Estimates, from a fitted model

# ML-estimated band gap [electronvolts]; ML-estimated average atomic volume [Å³]; ML-estimated bulk modulus B [GPa]; ML-estimated tensile modulus [gigapascals]
Cs<sub>2</sub>BaSiSe<sub>4</sub> = 3.19 35 19.0 21.9
Si<sub>0.068</sub>Ge<sub>0.916</sub>Sn<sub>0.0144</sub>Al<sub>0.0016</sub> = 0.71 23 74 112
Ge<sub>0.2</sub>Te<sub>0.52</sub>Pb<sub>0.48</sub>Se<sub>0.8</sub> = 0.58 29 31.4 33.4
Mo<sub>3</sub>Ni<sub>2</sub>Se<sub>8</sub> = 0.48 18.6 62 89
Cu<sub>2</sub>TiIn<sub>2</sub>Te<sub>4</sub> = 0.62 27 33.6 48.1
YPdSb<sub>0.98</sub>P<sub>0.02</sub> = 0.24 23 95 114
NaSrF<sub>3</sub> = 10.41 15.0 55 73
BiCs<sub>3</sub>Te<sub>3</sub> = 1.39 48 11.1 15.7